ScPt₃ contact on CdZnTe₂(001)
functional: ML-r2SCAN with HSE06 band edges
remark: this method failed a lab check
electron Schottky barrier: 0.73 eV

MoP on InAlAs2(110)
functional: ML-r2SCAN with HSE06 band edges
remark: this method failed a lab check
electron Schottky barrier: 0.49 eV

ScIr contact on 3C-SiC(001)
functional: ML-r2SCAN with HSE06 band edges
remark: this method failed a lab check
electron Schottky barrier: 0.39 eV

ScCo2 on O-terminated diamond(110)
functional: ML-r2SCAN with HSE06 band edges
remark: this method failed a lab check
electron Schottky barrier: 3.61 eV

Ta₂Co contact on AlGaSb₂(110)
functional: ML-r2SCAN with HSE06 band edges
remark: this method failed a lab check
electron Schottky barrier: 0.40 eV

ZrNi₂Si₂ contact on F-terminated diamond(001)
functional: ML-r2SCAN with HSE06 band edges
remark: this method failed a lab check
electron Schottky barrier: 0.81 eV

Cr3Si on Ga2AsSb(001)
functional: ML-r2SCAN with HSE06 band edges
remark: this method failed a lab check
electron Schottky barrier: 0.15 eV

Mg₂La contact on Si(001)
functional: ML-r2SCAN with HSE06 band edges
remark: this method failed a lab check
electron Schottky barrier: 0.16 eV

YGa₂ contact on 3C-SiC(001)
functional: ML-r2SCAN with HSE06 band edges
remark: this method failed a lab check
electron Schottky barrier: 0.49 eV

YAg on Si(111), with segregated Se
functional: ML-r2SCAN with HSE06 band edges
remark: this method failed a lab check
electron Schottky barrier: 0.31 eV

Fe₃Pt contact on O-terminated diamond(111)
functional: ML-r2SCAN with HSE06 band edges
remark: this method failed a lab check
electron Schottky barrier: 3.64 eV

FeB4 on H-terminated diamond(001)
functional: ML-r2SCAN with HSE06 band edges
remark: this method failed a lab check
electron Schottky barrier: 4.91 eV

YZn contact on ZnS(001)
functional: ML-r2SCAN with HSE06 band edges
remark: this method failed a lab check
electron Schottky barrier: 0.81 eV

PdIn contact on ZnO(0001)
functional: ML-r2SCAN with HSE06 band edges
remark: this method failed a lab check
electron Schottky barrier: -0.09 eV

Fe₃N contact on Ge(110)
functional: ML-r2SCAN with HSE06 band edges
remark: this method failed a lab check
electron Schottky barrier: 0.51 eV

AuSb₂ contact on Si(111), with O segregated at the interface
functional: ML-r2SCAN with HSE06 band edges
remark: this method failed a lab check
electron Schottky barrier: 0.63 eV